Machine-learning estimates for materials that may not exist (not calculations):

compound	space group	case	functional	remark	result
VCuSi2	Pm	-	ML-DFT (r2SCAN)	-	average sound velocity 4.60 km/s
HfSeO5	C2/c, No. 15	-	ML-DFT (r2SCAN)	-	hole DOS mass mdh 4.9 m_e
Ti4FeMn3	Pmma, No. 51	-	ML-DFT (r2SCAN)	-	largest sphere-integrated spin magnetisation 2.49 Bohr magnetons
CaZnSb2O7	P-3, No. 147	-	ML-r²SCAN+SOC	-	valence-band spin splitting Δv 0.00 meV
Ni5PdAl2	P4/mmm, No. 123	-	ML-DFT (r2SCAN)	-	bulk modulus of elasticity 196 GPa
Ba6(BP4O16)(PO4)	I-4c2, No. 120	-	ML-DFT (r2SCAN)	-	longitudinal piezoelectric g constant maximised over direction 35 mV m/N
CdNiMn4O10	Amm2, No. 38	T = 300 K	ML-r²SCAN+U	-	upper cut-off frequency enclosing 50% of the integrated spectral thermal conductivity κ(ω) 89.5 cm^-1
La2ScCu3In4	P-4m2, No. 115	-	ML-DFT (r2SCAN)	-	absorption cross section per particle volume (C_abs/V) for a small sphere immersed in water, 400 to 700 nm 20.0 μm²/μm³
Lu12Zr11PO41N	P1, No. 1	-	ML-DFT (r2SCAN)	-	formation energy with SOC -3.62 eV per atom
C16H12N2Al2	P2_1/m, No. 11	-	ML-r²SCAN+rVV10	-	V/N 10.15 Å³/atom
SrCa8Mg3P8	P1, No. 1	-	ML-r²SCAN shifted to the HSE06 gap	-	estimated E_onset − Eg 0.269 eV
RbAuS2	P4/mbm, No. 127	-	ML-r²SCAN+rVV10 shifted to the HSE06 gap	-	real part of the refractive index at 589 nm with the electric field perpendicular to c 2.44
Ta3Co2Si7	Cmmm, No. 65	-	ML-DFT (r2SCAN)	-	net magnetic moment μ 0.000 μB/atom
CuMoF6	P-1, No. 2	T = 300 K	ML-r²SCAN+U	-	median velocity of the phonons responsible for heat conduction 2.77 km/s
K2NaCoH6	R-3m, No. 166	-	ML-DFT (r2SCAN)	-	Fröhlich polaron coupling constant for holes 22.3
Mo6Co6Sn	Fd-3m, No. 227	neutral V(Sn), at the Sn-rich extreme	ML-DFT (r2SCAN)	-	change in total magnetic moment -0.29 Bohr magnetons
Sr6(GaP4O16)(PO4)	I-4c2, No. 120	-	ML-DFT (r2SCAN)	-	maximum d33 over all directions 3.9 pC/N
Ho3ScS6	Ia-3, No. 206	Co(Sc), under the most favorable growth conditions for the defect	ML-r²SCAN with HSE06 band edges	further charges may be stable	energy of formation for net charge 0 with the electron chemical potential at the VBM 1.60 eV
La2Ir6GeB	I4mm	-	ML-DFT (r2SCAN)	-	interband part of Im ε(ω) at a photon energy of 0.75 eV 40.3
Y4Al2CoRuC2	R3, No. 146	-	ML-DFT (r2SCAN)	-	reflectivity at 650 nm 49.8 %
tetragonal MgF2(100)/tetragonal Ga2AsP(001) [zincblende (100)] stack	-	-	ML-r²SCAN+rVV10	-	interfacial dipole -0.13 eV
Th4TeSe3O20	Amm2, No. 38	-	ML-hybrid DFT (HSE06)	-	estimated direct gap Eg^dir 5.14 eV
HgCaTe2	Cm	at 300 K	ML-r²SCAN+rVV10	-	upper cut-off frequency enclosing 90% of the integrated spectral thermal conductivity κ(ω) 85 cm^-1
CrZr15Se16	Im-3m, No. 229	-	ML-r²SCAN+rVV10	-	magnitude of the spin polarisation of the Fermi-level density of states 3.4 %